Output of a DFT surrogate for possibly hypothetical materials

zinc-blende chromium mononitride, neutral nitrogen vacancy, N-rich by ML-r2SCAN meta-GGA → formation enthalpy 2.1 eV
LaY₂GaO₆ in Cm, No. 8, neutral oxygen vacancy, O-rich by ML-r2SCAN meta-GGA → formation enthalpy 4.9 eV
MgAlSnN₃ in Cc, No. 9, neutral nitrogen vacancy, N-rich by ML-r2SCAN meta-GGA → formation enthalpy 2.7 eV
Ba₃Ge₂ in R3̄, No. 148, neutral barium vacancy, Ba-rich by ML-r2SCAN meta-GGA → formation enthalpy 1.6 eV
germanium(IV) selenide (GeSe₂) in P3̄m1, No. 164, neutral germanium vacancy, Ge-rich by ML-r2SCAN+rVV10 → formation enthalpy 2.1 eV
Na₉CoSi₆O₁₈ in R3̄, No. 148, neutral sodium vacancy, Na-rich by ML-r2SCAN meta-GGA → formation enthalpy 4.1 eV
Mo2AlN in P63/mmc, neutral N vacancy, N-rich by ML-r2SCAN meta-GGA → formation enthalpy 0.9 eV
Pr₅Bi₃ in Fd3̄m, No. 227, neutral praseodymium vacancy, Pr-rich by ML-r2SCAN+rVV10 → formation enthalpy 0.8 eV
silver metagermanate (Ag₂GeO₃) in P2₁2₁2₁, No. 19, neutral silver vacancy, Ag-rich by ML-r2SCAN meta-GGA → formation enthalpy 0.9 eV
Mo4AgC3 in P63/mmc, neutral Mo vacancy, Mo-rich by ML-r2SCAN meta-GGA → formation enthalpy 1.9 eV
Sr₃CoNbN₄ in C2/c, No. 15, neutral niobium vacancy, Nb-rich by ML-r2SCAN meta-GGA → formation enthalpy 6.2 eV
Hf₂O in P3̄m1, No. 164, neutral oxygen vacancy, O-rich by ML-r2SCAN meta-GGA → formation enthalpy 5.7 eV